Si2GeRuRh7 (space group P4/mmm)
functional: ML-DFT (r2SCAN)
estimated band gap: 0.00 eV

tetragonal Cu2O12SbSiTb3 (space group I4/mcm)
functional: ML-hybrid DFT (HSE06)
remark: 4f levels left out
estimated band gap: 2.16 eV